Machine-learning estimates for materials that may not exist:

compound  space group  functional  remark  top optical phonon [cm⁻¹]
K2TcH9  P-62m  ML-r2SCAN  without LO-TO splitting  2085
BeGa4S7  Imm2  ML-r²SCAN+rVV10  without LO-TO splitting  587
BaHF  P4/nmm  ML-r²SCAN+rVV10  without LO-TO splitting  821
Ni$_{3}$Se  Cmcm  ML-r2SCAN  without LO-TO splitting  293
Rb2Ni3Se4  Fddd  ML-r2SCAN  without LO-TO splitting  287
LaZn4  I4/mmm  ML-r2SCAN  without LO-TO splitting  196
SiOF$_{2}$  P$\bar{1}$  ML-r²SCANh  without LO-TO splitting  1140
TiCu$_{15}$Ni$_{12}$Ir$_{2}$  Cm  ML-r2SCAN  without LO-TO splitting  317
Al9CrO12(YO3)2  P1  ML-r²SCAN+U  without LO-TO splitting  912
NiTePb4Se6  Cm  ML-r²SCAN+rVV10  without LO-TO splitting  212
alpha-Bi$_{2}$Ti$_{4}$O$_{11}$  -  ML-r2SCAN  without LO-TO splitting  865
ZnP$_{2}$  Pna2$_{1}$  ML-r2SCAN  without LO-TO splitting  479
Cu2MgSiSe2O2  Pmn21  ML-r2SCAN  without LO-TO splitting  834
BeZrNb$_{2}$O$_{8}$  P2  ML-r2SCAN  without LO-TO splitting  877
KTe$_{2}$O$_{6}$  R$\bar{3}$m  ML-r2SCAN  without LO-TO splitting  769
LiHo3Si2O8F2  C2/c  ML-r2SCAN  without LO-TO splitting  1026
LiCaYMoO$_{6}$  R$\bar{3}$  ML-r2SCAN  without LO-TO splitting  797
Mg$_{2}$HfO$_{4}$  Pbca  ML-r2SCAN  without LO-TO splitting  745
Mg4Ag2GeTe2S5  Pbcn  ML-r2SCAN  without LO-TO splitting  411
KTlEr$_{4}$Ta$_{2}$W$_{4}$O$_{24}$  P2  ML-PBE0  without LO-TO splitting  958
BaCu2Hf2O7  I4/mmm  ML-r2SCAN  without LO-TO splitting  704
FeAl2S4  I-42m  ML-r²SCAN+rVV10  without LO-TO splitting  465
YMoP  P$\bar{6}$2m  ML-r2SCAN  without LO-TO splitting  340
Tc3P  C2/m  ML-r2SCAN  without LO-TO splitting  402
ScCu$_{4}$Al$_{8}$  I4/mmm  ML-r2SCAN  without LO-TO splitting  395
ZnRhBaTe$_{4}$  Imma  ML-r²SCAN+U  without LO-TO splitting  211
Co$_{8}$(AsPO$_{7}$)(P$_{2}$O$_{7}$)$_{3}$  P1  ML-r²SCAN+U+rVV10  without LO-TO splitting  1202
Rb$_{2}$KHoF$_{6}$  P2$_{1}$/c  ML-r2SCAN  without LO-TO splitting  475
TlSbS$_{2}$  C2/c  ML-r2SCAN  without LO-TO splitting  317
Ba$_{3}$LiCu$_{3}$F$_{13}$  R$\bar{3}$  ML-r2SCAN  without LO-TO splitting  533
Cu$_{3}$AsS$_{3}$  P2$_{1}$3  ML-r²SCAN+rVV10  without LO-TO splitting  395
Zn3In5P3Se7S11  R3  ML-r2SCAN  without LO-TO splitting  500